Task: estimate the ML-r²SCAN+rVV10 result for KSe2 in I-42m.
Answer: cohesive energy 2.82 eV atom⁻¹

Q: What does ML-DFT (r2SCAN) give for CsW3O6 (cesium tungsten oxide) in P63/mcm?
A: The cohesive energy is 6.25 eV atom⁻¹.

Task: estimate the ML-DFT (r2SCAN) result for ZrTi2Pd in P4/mmm.
Answer: cohesive energy 5.09 eV atom⁻¹

Q: What does ML-r²SCAN+rVV10 give for RbAgLaBr5 (rubidium silver lanthanum bromide) in C2/c?
A: The cohesive energy is 3.65 eV atom⁻¹.

Task: estimate the ML-DFT (r2SCAN) result for La18Pa3Ti8O51 (lanthanum protactinium titanium oxide) in R3.
Answer: cohesive energy 7.06 eV atom⁻¹

Task: estimate the ML-DFT (r2SCAN) result for Pb15HfZr16O48 (lead hafnium zirconium oxide) in Cm.
Answer: cohesive energy 6.18 eV atom⁻¹

Task: estimate the ML-r²SCAN+rVV10 result for KAuNpTe3 (potassium gold neptunium telluride) in Cmcm.
Answer: cohesive energy 3.84 eV atom⁻¹

Q: What does ML-r²SCAN+rVV10 give for K2PdS2 (potassium palladium sulfide) in C2/m?
A: The cohesive energy is 3.57 eV atom⁻¹.

Q: What does ML-DFT (r2SCAN) give for Sc2Hf8O19 (scandium hafnium oxide) in P-4m2?
A: The cohesive energy is 7.67 eV atom⁻¹.

Task: estimate the ML-DFT (r2SCAN) result for MgPd6Sb (magnesium palladium antimonide) in Fm-3m.
Answer: cohesive energy 4.06 eV atom⁻¹

Q: What does ML-r²SCAN+rVV10 give for C18H28CuF2N4O6 in P-1?
A: The cohesive energy is 4.57 eV atom⁻¹.

Task: estimate the ML-DFT (r2SCAN) result for SiSc2Os in P4/nmm.
Answer: cohesive energy 5.87 eV atom⁻¹

Task: estimate the ML-DFT (r2SCAN) result for SbB7O12 in P2/m.
Answer: cohesive energy 6.37 eV atom⁻¹

Q: What does ML-DFT (r2SCAN) give for CaSc2SnO6 (calcium scandium tin oxide) in R-3?
A: The cohesive energy is 6.15 eV atom⁻¹.

Q: What does ML-DFT (r2SCAN) give for WMo2Ni3Pd3 intermetallic in Pmmn?
A: The cohesive energy is 5.05 eV atom⁻¹.

Q: What does ML-DFT (r2SCAN) give for Sr3Al in P4/mmm?
A: The cohesive energy is 2.26 eV atom⁻¹.

Task: estimate the ML-DFT (r2SCAN) result for Ni2Pd6S (nickel palladium sulfide) in C2/m.
Answer: cohesive energy 4.16 eV atom⁻¹

Q: What does ML-DFT (r2SCAN) give for Sc2ThO5 in P-1?
A: The cohesive energy is 7.38 eV atom⁻¹.

Q: What does ML-r²SCAN+rVV10 give for Sr7Ge2Ta2N6 in C2/c?
A: The cohesive energy is 5.11 eV atom⁻¹.

Task: estimate the ML-DFT (r2SCAN) result for GaB (gallium boride) in Im-3.
Answer: cohesive energy 4.20 eV atom⁻¹

Task: estimate the ML-DFT (r2SCAN) result for Ca4C3S in P1.
Answer: cohesive energy 4.96 eV atom⁻¹

Q: What does ML-DFT (r2SCAN) give for BZr4Si2P8 in P63mc?
A: The cohesive energy is 5.26 eV atom⁻¹.

Q: What does ML-r²SCAN+rVV10 give for PPoBr in P21/c?
A: The cohesive energy is 2.66 eV atom⁻¹.

Task: estimate the ML-DFT (r2SCAN) result for Pr3Sc6ZnSn6As8Au6 in P2/m.
Answer: cohesive energy 4.23 eV atom⁻¹

Task: estimate the ML-r²SCAN+rVV10 result for C17H13La3O6 in P-1.
Answer: cohesive energy 5.70 eV atom⁻¹

Q: What does ML-DFT (r2SCAN) give for HfMg2In2P4Ir in P-4m2?
A: The cohesive energy is 4.00 eV atom⁻¹.

Q: What does ML-DFT (r2SCAN) give for BaFGa in P213?
A: The cohesive energy is 4.09 eV atom⁻¹.

Task: estimate the ML-r²SCAN+rVV10 result for CaAl2O6 (calcium aluminum oxide) in P42/mnm.
Answer: cohesive energy 5.40 eV atom⁻¹

Task: estimate the ML-DFT (r2SCAN) result for Pt3Be2I in I4/mmm.
Answer: cohesive energy 4.75 eV atom⁻¹

Task: estimate the ML-r²SCAN+rVV10 result for NO2(CO2)2 in P3m1.
Answer: cohesive energy 4.89 eV atom⁻¹

Task: estimate the ML-DFT (r2SCAN) result for CaZn3Ga2 in C2/m.
Answer: cohesive energy 2.35 eV atom⁻¹

Q: What does ML-DFT (r2SCAN) give for Na3PaGe2Se6 in P312?
A: The cohesive energy is 3.79 eV atom⁻¹.